Predictions of a model fitted to DFT for real and hypothetical materials (not calculations)

Sc7IrC4N4 (space group C2/m) / ML-r2SCAN / vib. free energy (298 K) 52 meV per atom
Ba3(AsO4)2 (space group R-3m), Nb on As's site / ML-HSE06 (remark: further charges may be stable) / (-/0) charge transition level below the CBM 0.58 eV
SrCrFe (space group P4/nmm) / ML-r2SCAN / cohesive energy E_c including the spin-orbit interaction 3.08 eV atom⁻¹
NaGaGe2Se6 (space group C2/c) / ML-r²SCAN+rVV10 shifted to the HSE06 gap / estimated absorption edge offset above E_g 0.197 eV
KB3F8 (space group Cmcm) / ML-r2SCAN / D_calc 2.19 g/cm3
Rb3WO5 (space group P63mc) / ML-r²SCAN+U / Young's modulus E 30.5 GPa
H3VO4 (space group P21/c) / ML-r²SCAN+rVV10 / estimated derivative of the band gap with respect to ln V 0.53 eV
SbN3 (space group P21/m) / ML-vdW-DF-cx / total magnetic moment per atom 0.000 μ_B/atom
R-3m NaLuS2(0001) on Pnma YScO3(100) / ML-r²SCAN+rVV10 / dipole potential step across the interface -1.59 eV
SrCrO3 (space group R32) / ML-r2SCAN / luminous transmittance T_lum for a 10 nm thin film 81.9 %
Li6MgSO3 (space group C2/m) / ML-r²SCAN and HSE06 / ε_ion 6.8
Ta2Si3As (space group Pmma) / ML-r2SCAN / Young's modulus E 306 GPa
SrYMnVO6 (space group P3) / ML-r²SCAN+U / estimated rate of change of the minimum vertical gap with the natural logarithm of volume 5.23 eV
Zr2CuIn3 (space group Cm) / ML-r2SCAN / cohesive energy E_c 4.02 eV atom⁻¹
Al2InGaNi2S8 (space group P1) / ML-r²SCAN+rVV10 and r²SCAN / maximum longitudinal piezoelectric coefficient d_33* 4.5 pC/N
Ba4Ir3PdO12 (space group R-3m) / ML-r²SCAN+U / elastic tensor component C44 28.0 GPa